Estimates for ideal, clean interfaces

| compound | method | work of separation [J/m²] |
|---|---|---|
| PdCoO₂(01-15)/PdGa(100) interface | ML-estimated r²SCAN+rVV10 | 2.46 |
| Im-3m Cs(110) on Pm-3m CoGa(110) | ML-estimated r²SCAN+rVV10 | 0.96 |